# A fitted model's guesses for known or invented materials

Within ML-r2SCAN+rVV10, amorphous Te0.44As0.28Ta0.15Sb0.13 (remark: a learned potential made the glass) is found to have a per-atom formation energy of -0.09 eV atom⁻¹.